These calculated values have been blurred a little, so none is exact.

Note on the In0.75Ga0.25As0.375P0.625/In0.625Ga0.375As0.5P0.5 heterojunction grown on GaAs(001): conduction band offset Ec(second layer) − Ec(first layer) with approximate HSE06 with spin–orbit coupling is 0.12 eV.
The entry for the PbHf0.75Zr0.25O3/PbSn0.25Hf0.75O3 heterojunction grown on BiScO3(001) (remark: this method failed a lab check: barrier for electrons) records the approximate dielectric-dependent hybrid with spin–orbit coupling conduction band offset Ec(second layer) − Ec(first layer) as -0.12 eV.
The predicted conduction band offset Ec(second layer) − Ec(first layer) for the GaSb0.9375As0.0625/Ga0.6875Al0.3125Sb heterojunction grown on GaSb(110), using approximate HSE06 with spin–orbit coupling, is about 0.36 eV.
The short answer is that the approximate HSE06 with spin–orbit coupling conduction band offset Ec(second layer) − Ec(first layer) for the Ga0.9375Al0.0625As/Ga0.0625Al0.9375As heterojunction grown on GaAs(110) is about 0.07 eV.
Turning to the Mg0.3125Hg0.6875Se/MgTe0.3125Se0.6875 heterojunction grown on GaSb(001), the approximate HSE06 with spin–orbit coupling conduction band offset Ec(second layer) − Ec(first layer) amounts to about 1.95 eV.
The approximate HSE06 with spin–orbit coupling value of the conduction band offset Ec(second layer) − Ec(first layer) for the ZnSe0.9375S0.0625/ZnTe0.125Se0.875 heterojunction grown on GaAs(001) is -0.24 eV.
Turning to MgSe/ZnSe on Hg0.0625Cd0.9375S(001), the approximate HSE06 with spin–orbit coupling conduction band offset Ec(second layer) − Ec(first layer) amounts to about -0.5 eV.
The value we adopt for the approximate HSE06 with spin–orbit coupling conduction band offset Ec(second layer) − Ec(first layer) of GaAs0.1875Sb0.8125/Al0.875Ga0.125Sb on AlAs0.125Sb0.875(001) is about 0.75 eV.
Evaluating the conduction band offset Ec(second layer) − Ec(first layer) for the Zn0.0625Mg0.9375S0.6875Se0.3125/Zn0.125Cd0.4375Mg0.4375S heterojunction grown on GaAs(001) with approximate HSE06 with spin–orbit coupling gives -0.7 eV.
[approximate HSE06 with spin–orbit coupling] The conduction band offset Ec(second layer) − Ec(first layer) for Si/Si0.875Ge0.125 on Si0.75Ge0.25(110) is about 0.16 eV.
Within the approximate HSE06 with spin–orbit coupling approximation, the conduction band offset Ec(second layer) − Ec(first layer) for the Ga0.25Al0.75As/Al0.3125Ga0.6875As0.9375P0.0625 heterojunction grown on GaAs(001) takes the value -0.1 eV.
Property: conduction band offset Ec(second layer) − Ec(first layer); system: the Al0.8125Ga0.1875As0.125Sb0.875/In0.8125Ga0.1875As0.5Sb0.5 heterojunction grown on AlSb(001); approximate HSE06 with spin–orbit coupling value: -0.96 eV.
